Estimated by a model fitted to DFT

crystal, symmetry, system, method, remark, result
hexagonal gallium(III) nitride, -, defect pair of a substitutional magnesium impurity at the gallium site and a substitutional barium impurity at the gallium site, surrogate HSE06, shallow levels aren't counted, transition level below conduction band (-1/-2) 1.51 eV
polar orthorhombic hafnia, Pca21, defect pair of a substitutional manganese impurity at the hafnium site and a substitutional indium impurity at the hafnium site, ML-estimated HSE06, shallow levels aren't counted, transition level below conduction band (-1/-2) 3.77 eV
wurtzite aluminum nitride, P63mc, defect pair of a nitrogen self-interstitial and a substitutional beryllium impurity at the aluminum site, ML-predicted HSE06, shallow levels aren't counted, transition level below conduction band (-1/-2) 1.99 eV
4H-silicon carbide, -, defect pair of a silicon-on-carbon antisite and a substitutional indium impurity at the silicon site, estimated HSE06, shallow levels aren't counted, transition level below conduction band (+3/+1) 2.92 eV